{"compound": "Ti3SiC2/O-terminated diamond(001)", "method": "ML-r2SCAN", "interface energy [J/m²]": -6.27}
{"compound": "NbIr3 on CdSe(000-1)", "method": "ML-r2SCAN", "interface energy [J/m²]": 1.41}
{"compound": "Zr2Rh/Si(001), with Ge segregated at the interface", "method": "ML-r2SCAN", "interface energy [J/m²]": -0.42}
{"compound": "VPt2 on AlP(001)", "method": "ML-r2SCAN", "interface energy [J/m²]": 0.66}
{"compound": "Rh2Si/ZnO(0001)", "method": "ML-r2SCAN", "interface energy [J/m²]": 1.02}
{"compound": "PtGa2/Ga2AsSb(110)", "method": "ML-r2SCAN", "interface energy [J/m²]": 0.69}
{"compound": "Ni5Ga3/InGaAs2(001)", "method": "ML-r2SCAN", "interface energy [J/m²]": 1.02}
{"compound": "TiAl3/AlGaN2(10-10)", "method": "ML-r2SCAN", "interface energy [J/m²]": 0.85}
{"compound": "Sm/β-Ga2O3(100)", "method": "ML-r2SCAN", "interface energy [J/m²]": -6.56}
{"compound": "Ni3Sn4/c-BN(110)", "method": "ML-r2SCAN", "interface energy [J/m²]": 3.71}
{"compound": "TaRu/BAs(110)", "method": "ML-r2SCAN", "interface energy [J/m²]": 0.82}
{"compound": "NbSi2/ZnO(10-10)", "method": "ML-r2SCAN", "interface energy [J/m²]": 1.26}
{"compound": "Mo3Ga/AlP(110)", "method": "ML-r2SCAN", "interface energy [J/m²]": 1.52}
{"compound": "YRh5/Ga2AsSb(001)", "method": "ML-r2SCAN", "interface energy [J/m²]": -0.90}
{"compound": "Ni2B/ZnO(0001)", "method": "ML-r2SCAN", "interface energy [J/m²]": 1.61}
{"compound": "NbPd3/AlGaAs2(110)", "method": "ML-r2SCAN", "interface energy [J/m²]": 0.54}
{"compound": "V2AlC/3C-SiC(110)", "method": "ML-r2SCAN", "interface energy [J/m²]": 1.59}
{"compound": "TaSi2/H-terminated diamond(110)", "method": "ML-r2SCAN", "interface energy [J/m²]": 1.40}
{"compound": "RhTe2 on AlGaSb2(110)", "method": "ML-r2SCAN", "interface energy [J/m²]": 0.32}
{"compound": "Pt3Si/O-terminated diamond(001)", "method": "ML-r2SCAN", "interface energy [J/m²]": -0.98}
{"compound": "V2C/diamond(111)", "method": "ML-r2SCAN", "interface energy [J/m²]": 3.77}
{"compound": "AuIn2 on ZnTe(110)", "method": "ML-r2SCAN", "interface energy [J/m²]": 0.58}
{"compound": "Pt7Cu/c-BN(110)", "method": "ML-r2SCAN", "interface energy [J/m²]": 3.70}
{"compound": "NiGa/Si(110), with Zr segregated at the interface", "method": "ML-r2SCAN", "interface energy [J/m²]": 0.28}